Neural-network predictions (not calculations).

Task: estimate the ML-r2SCAN with hybrid band edges result for amorphous Zr0.7Al0.3O1.13N0.48 on GaN (remark: a learned potential made the glass; this method failed a lab check).
Answer: CBO (Zr0.7Al0.3O1.13N0.48 relative to GaN) 0.91 eV

Task: estimate the ML-r2SCAN+rVV10 with HSE06 band edges result for 1L-GeS contacted by HfTe2 (remark: this method failed a lab check).
Answer: n-type barrier height 1.72 eV